P-6m2 LiPd(10-11)/Fm-3m CsF(100) interface by ML-r2SCAN+rVV10 (remark: this method failed a lab check) → work of separation 0.56 J/m²